Machine-learning estimates (not first-principles results)

Calculations on Mo4Ru2Al3N3 (C2/c) with ML-r2SCAN yield a resistivity times mean free path along worst axis of 41.5 ×10⁻¹⁶ Ω m².
With ML-r2SCAN, we obtain for Hf2N6RuSc3 (C2/m, monoclinic) a resistivity times mean free path along worst axis of 59 ×10⁻¹⁶ Ω m².
With ML-r2SCAN, we obtain for La4SrZn4 (P4/mmm, tetragonal) a resistivity times mean free path along worst axis of 37.7 ×10⁻¹⁶ Ω m².
Calculations on La2RuZn16 (R3m, rhombohedral) with ML-r2SCAN yield a resistivity times mean free path along worst axis of 28.0 ×10⁻¹⁶ Ω m².
With ML-r2SCAN+rVV10, we obtain for Fe2NbS3 (P21/m, monoclinic) a resistivity times mean free path along worst axis of 522 ×10⁻¹⁶ Ω m².
With ML-r2SCAN, we obtain for Al6Fe5W (Immm, orthorhombic) a resistivity times mean free path along worst axis of 36.2 ×10⁻¹⁶ Ω m².
With ML-r2SCAN, we obtain for O2PSc4 (Cmcm, orthorhombic) a resistivity times mean free path along worst axis of 40.6 ×10⁻¹⁶ Ω m².
Calculations on FePd8Zr2 (C2/m, monoclinic) with ML-r2SCAN yield a resistivity times mean free path along worst axis of 27.1 ×10⁻¹⁶ Ω m².